Surrogate-model predictions

Crystal, Space group, Case, Method, Result
diamond cubic Si, -, selenium-manganese pair (Se(Si)–Mn(i)), ML-predicted HSE, pair binding energy for Se(Si)^{+} + Mn(i)^{+} ⇌ (Se(Si)–Mn(i))^{2+} (isolated defects minus complex) 0.42 eV
w-AlN, -, bromine-calcium pair (Br(N)–Ca(Al)), ML-predicted HSE, pair binding energy for neutral pair from neutral constituents (isolated defects minus complex) 4.09 eV
monoclinic HfO2, -, lutetium-selenium pair (Lu(Hf)–Se(O)), ML-HSE, pair binding energy for Lu(Hf)^{-} + Se(O)^{4+} ⇌ (Lu(Hf)–Se(O))^{3+} (isolated defects minus complex) 1.29 eV
zinc-blende GaAs, F-43m, boron-cadmium pair (B(Ga)–Cd(Ga)), ML-predicted HSE, pair binding energy for E_F = E_v + E_g/2 (isolated defects minus complex) 0.11 eV
CuAu-type In0.5Ga0.5As, -, "boron-lithium pair (B(In)–Li(Ga)), chemically ordered alloy", ML-estimated HSE, pair binding energy for B(In)^{0} + Li(Ga)^{0} ⇌ (B(In)–Li(Ga))^{0} (isolated defects minus complex) 0.27 eV
4H-SiC, -, fluorine-tin pair (F(C)–Sn(Si)), ML-estimated HSE, pair binding energy for F(C)^{3+} + Sn(Si)^{0} ⇌ (F(C)–Sn(Si))^{3+} (isolated defects minus complex) 0.47 eV
h-BN, P63/mmc, Ca on B's site next to Sr on B's site, ML-HSE, pair binding energy for Ca(B)^{-} + Sr(B)^{0} ⇌ (Ca(B)–Sr(B))^{-} (isolated defects minus complex) 1.67 eV
monoclinic ZrO2, -, barium-germanium pair (Ba(Zr)–Ge(Zr)), ML-predicted HSE, pair binding energy for E_F = E_v + E_g/2 (isolated defects minus complex) 0.92 eV
InGaZnO4, P2/m, "lanthanum-vacancy pair (La(Ga)–V(O)), chemically ordered alloy", surrogate HSE, pair binding energy for La(Ga)^{0} + V(O)^{2+} ⇌ (La(Ga)–V(O))^{2+} (isolated defects minus complex) 0.64 eV
wurtzite ZnO, P63mc, Ba on Zn's site next to P on Zn's site, estimated HSE, pair binding energy for Ba(Zn)^{0} + P(Zn)^{3+} ⇌ (Ba(Zn)–P(Zn))^{3+} (isolated defects minus complex) 0.34 eV
wurtzite GaN, P6_3mc, niobium-chromium pair (Nb(Ga)–Cr(i)), estimated HSE, pair binding energy for neutral pair from neutral constituents (isolated defects minus complex) 1.09 eV
C, Fd-3m, silver-sulfur pair (Ag(C)–S(C)), estimated HSE, pair binding energy for Ag(C)^{2-} + S(C)^{0} ⇌ (Ag(C)–S(C))^{2-} (isolated defects minus complex) 4.45 eV
alpha-Al2O3, -, chlorine-iodine pair (Cl(O)–I(O)), ML-HSE, pair binding energy for Cl(O)^{-} + I(O)^{-} ⇌ (Cl(O)–I(O))^{2-} (isolated defects minus complex) 0.79 eV
HfSiO4, I41/amd, Be on Hf's site next to Lu on Hf's site, estimated HSE, pair binding energy for Be(Hf)^{+} + Lu(Hf)^{0} ⇌ (Be(Hf)–Lu(Hf))^{+} (isolated defects minus complex) 1 eV
sinoite (Si2N2O), -, phosphorus-zirconium pair (P(N)–Zr(Si)), ML-estimated HSE, pair binding energy for P(N)^{0} + Zr(Si)^{0} ⇌ (P(N)–Zr(Si))^{0} (isolated defects minus complex) 0.02 eV
monoclinic Ga2O3, -, carbon-nitrogen pair (C(O)–N(O)), surrogate HSE, "pair binding energy for n-type limit, E_F = E_c (isolated defects minus complex) 0.42 eV"